Machine-learning estimates, not calculations

{"compound": "Li₃As(101̄0) [P6₃/mmc]/HfSe₂(0001) [P3̄m1] stack", "method": "ML-predicted r²SCAN+rVV10", "separation work [J/m2]": 0.44}
{"compound": "P63/m Si3N4(0001) on P-3m1 BaMg2P2(0001)", "method": "ML-predicted r²SCAN+rVV10", "separation work [J/m2]": 2.67}
{"compound": "I4/mmm VNi3(001) on I4/m Nb5Se4(110)", "method": "ML-predicted r²SCAN+rVV10", "separation work [J/m2]": 2.57}
{"compound": "YGe₃(010) [Cmcm]/HgCdO₂(111̄) [C2/m] stack", "method": "ML-predicted r²SCAN+rVV10", "remark": "this method failed a lab check: work of separation", "separation work [J/m2]": 3.31}